Approximate values from a learned model for possibly hypothetical materials (not simulated directly)

| Crystal | Space group | Functional | Remark | Result |
|---|---|---|---|---|
| O8SV2 | C2/m | ML-r2SCAN | - | band gap pressure coefficient 6 meV/GPa |
| Ag5F8Tl | Cmcm | ML-r2SCAN | - | 11 component of the elastic stiffness tensor in Voigt notation 79 GPa |
| CoSnP | P21/c | ML-r2SCAN | - | 44 component of the elastic stiffness tensor in Voigt notation 54 GPa |
| Bi2CaF8 | C2/m | ML-r2SCAN | - | mean polar LO phonon energy 48 meV |
| amorphous lanthanum zirconium hafnium oxide (La0.49Zr0.28Hf0.23O1.755) | - | ML-r2SCAN+rVV10 | a learned potential made the glass | mean coordination of the cations 6.6 |
| Ga5Zr3 | Cmcm | ML-r2SCAN | - | interband ε_2 at 0.75 eV 39 |
| AgZr15O32 | P1 | ML-r2SCAN | - | phonon free energy F_ph(50 K) 66 meV per atom |
| Hg7H28Ir4C21N8O12 | P-1 | ML-r2SCAN | - | electronic band gap at the r2SCAN level without SOC 1.8 eV |